Estimated by a model fitted to DFT

1. 4H-SiC, mobile interstitial Mn with charge +3: estimated HSE06 migration barrier 2.85 eV
2. wurtzite BeO, interstitial vanadium diffusion, neutral: ML-predicted HSE06 migration barrier 1.42 eV
3. ZnS (F-43m), Mo(i)^0, zinc-blende: estimated HSE06 hopping barrier for long-range diffusion 1.21 eV
4. Co (P63/mmc), La_Co bound to a nearest-neighbour Co vacancy, hcp: ML-estimated r2SCAN migration barrier 1.46 eV